| Crystal | Symmetry | System | Method | Remark | Result |
|---|---|---|---|---|---|
| Sr18VTi6Ge2O36 | Fmmm | - | ML-r²SCAN | - | electronic permittivity 4.4 |
| SrLu2S4 | Pnma | neutral S vacancy (V_S), μ_S at the S-rich limit | ML-r²SCAN | - | defect formation energy 4.8 eV |
| Ti4Ta2Ge5 | Ibam | - | ML-r²SCAN | - | bulk modulus 158 GPa |
| β-Al0.25In0.5Ga1.25O3/β-Al1.25In0.5Ga0.25O3 heterojunction, (−201) orientation, at the in-plane lattice constant of β-Al0.5Ga1.5O3 | - | - | an ML model of a dielectric-dependent hybrid + SOC | this method failed a lab check | electron barrier from the first layer into the second 0.7 eV |
| Ba0.5Sr0.5HfO3/PbHf0.25Ti0.75O3 heterojunction, (001) orientation, at the in-plane lattice constant of Ba0.5Pb0.5Hf0.75Sn0.25O3 | - | - | an ML model of a dielectric-dependent hybrid + SOC | this method failed a lab check | hole barrier from the first layer into the second -1.3 eV |
| PtSe2 monolayer supported on NiAl(110) | - | - | ML-r2SCAN+rVV10 with HSE06 band edges | this method failed a lab check | electron barrier 1.0 eV |
| Ba2CaAl2As4 | C2/m | As-site C (C_As) | ML-DD-RSH-CAM | further charges may be stable | transition level above valence band (0/-1) 0.0 eV |
| AuZr on amorphous Al2O3 | - | - | ML-r²SCAN | a learned potential made the glass | unrelaxed work of separation 2.2 J/m² |
| β-Al0.75In0.25GaO3/β-Al0.75Ga1.25O3 on β-Al0.75Ga1.25O3(−201) | - | - | an ML model of a dielectric-dependent hybrid + SOC | this method failed a lab check | electron barrier from the first layer into the second 0.1 eV |
| Dy2HfSe5(100) slab | Pnma | from the bulk band edges | ML-r²SCAN | 4f levels left out | ionization energy 5.3 eV |
| SnGeTe2(001) slab | Pnma | - | ML-r2SCAN+rVV10 | - | surface energy 0.3 J/m2 |
| interface between amorphous Mg2Nd2O5 and GaAs | - | - | ML-r2SCAN with hybrid band edges | a learned potential made the glass; this method failed a lab check; 4f levels left out | electron barrier 1.8 eV |
| Ca2SiO4 | I4/mmm | Si-site Nb (Nb_Si) | an ML model of the study of a defect (r2SCAN, against HSE06's band edges) | further charges may be stable | defect's formation energy in mid-gap, under the growth that favours it 0.8 eV |
| Th3NbC4(111) slab | Pm-3m | - | ML-r²SCAN | - | surface energy 1.2 J/m2 |
| Ag2Rh8P | Pnna | - | ML-r²SCAN | - | energy of formation -0.1 eV/atom |
| Suzuki-type Na6CdCl8 | - | Cd-site Li (Li_Cd) | ML-r2SCAN with HSE06 band edges | further charges may be stable | transition level above valence band (0/-1) 1.2 eV |
| Sr2SiO4 | Pnma | Sr vacancy (V_Sr), at the defect's most favorable μ limit | ML-r2SCAN with HSE06 band edges | further charges may be stable | formation energy with Fermi level in mid gap 1.1 eV |
| Ni-doped Ta at 400 K | - | - | ML-r²SCAN | - | free energy of segregation to grain boundaries -1.3 eV |
| amorphous silicon titanium oxynitride (Si0.71Ti0.29O1.217N0.522) | - | - | ML-r²SCAN | a learned potential made the glass | predicted gap with tail states 2.0 eV |
| Ba14Zr2Si3Sb20 | Ibam | - | ML-G0W0 with spin-orbit coupling | - | predicted band gap 0.9 eV |
| RbBeAsO4 | Pna21 | - | ML-r²SCAN | - | mean electron mass 0.5 m_e |
| hexagonal MoTe2(0001) covered by Bi2O2Se(112) | - | - | ML-r2SCAN+rVV10 | this method failed a lab check | work of separation 0.4 J/m² |
| Ti3B2N | P4132 | - | ML-r²SCAN | - | bulk modulus 232 GPa |
| Pt(001) on Zr-ended CaZrO3(010) (orthorhombic perovskite structure) | - | - | ML-r2SCAN+rVV10 with HSE06 band edges | - | electron barrier 3.0 eV |